Estimated by a model fitted to DFT

We ran ML-estimated HSE06 on a nearest-neighbor Mo(Hf)–Ta(Hf) pair in monoclinic HfO2 and found that its binding energy (positive if bound) for neutral pair from neutral constituents is 0.23 eV.

When a nearest-neighbor Be(In)–H(i) pair in bixbyite In2O3 [Ia-3] is calculated with surrogate HSE06, the binding energy (positive if bound) for (Be(In)-H(i)) (q = +1) formed from Be(In) (q = 0) + H(i) (q = +1) is 0.65 eV.

When Ba on Ge's site next to C on Ge's site in rutile GeO2 [P42/mnm] is calculated with ML-estimated HSE06, the binding energy (positive if bound) for (Ba(Ge)-C(Ge)) (q = -2) formed from Ba(Ge) (q = -2) + C(Ge) (q = 0) is 1.25 eV.

When a pair made of a vanadium-on-carbon substitution and a fluorine interstitial defect in 4H-SiC is calculated with estimated HSE06, the binding energy (positive if bound) for Fermi energy at the conduction band edge is 0.48 eV.

When a nearest-neighbor Sb(Si)–F(i) pair in zinc-blende Si0.5Ge0.5 [F-43m] (an ordered alloy) is calculated with ML-predicted HSE06, the binding energy (positive if bound) for (Sb(Si)-F(i)) (q = 0) formed from Sb(Si) (q = +1) + F(i) (q = -1) is 0.41 eV.

When a nearest-neighbor P(O)–Te(O) pair in sinoite (Si2N2O) is calculated with ML-predicted HSE06, the binding energy (positive if bound) for neutral pair from neutral constituents is 0.5 eV.

When a nearest-neighbor Ca(Ga)–Y(Ga) pair in wurtzite GaN is calculated with estimated HSE06, the binding energy (positive if bound) for (Ca(Ga)-Y(Ga)) (q = +1) formed from Ca(Ga) (q = +1) + Y(Ga) (q = 0) is 0.07 eV.

When Bi on Ge's site next to Zn on Ge's site in diamond-cubic Ge [Fd-3m] is calculated with surrogate HSE06, the binding energy (positive if bound) for Fermi energy at mid-gap is 0.8 eV.